Provenance: each value below was estimated by a machine-learned model emulating the named method, and none was calculated or measured. Some random noise has been added.

Applied to Mo(110) on tetragonal zirconia-type ZrO2(101) with 0.40 ML of sulfur trapped beneath the film (remark: not checked against measurements), ML-r2SCAN gives the interfacial work of separation (both surfaces relaxed, impurity retained by the one that binds it more strongly) as 0.31 J/m^2.
Evaluating the pairing energy for neutral pair from neutral constituents (positive = bound) for a W–Zn defect pair ($\mathrm{W_{i}}$–$\mathrm{Zn_{i}}$) in zinc-blende SiGe (an ordered alloy) with ML-HSE06 gives 0.9 eV.
With the ML-r2SCAN functional, the interface segregation energy (referenced to the dopant inside the semiconductor, negative if the best interface site attracts it) for boron at a site normally held by Ge at an interface site in the Ni2P/Ge(001) stack (remark: an idealized interface) works out to -0.22 eV.
The entry for a dopant-vacancy complex of composition CV in diamond cubic Si (No. 227) with an interstitial chromium atom attached (remark: all defects neutral) records the ML-HSE06 binding energy of the added interstitial as 4.0 eV.
Modelling Ba incorporated on the Al sublattice adjacent to a Nb interstitial defect in theta-Al2O3 with ML-HSE06, one finds that the binding energy (positive if they attract) (between neutral defects) is 5.70 eV.
Checked the ML-r²SCAN+rVV10 relaxed separation energy per unit area for ZrO2-terminated BaZrO3(001) covered first with sulfur at a coverage of 0.79 ML and then with TiAl(101) (remark: this method failed a lab check: a work of adhesion's change between two substrates) and got 0.3 J/m^2.
For the binding energy (positive if they attract) (between neutral defects) for a Cd–F defect pair (Cd_Si–F_i) in diamond cubic Si, the ML-HSE06 value is 1.6 eV.
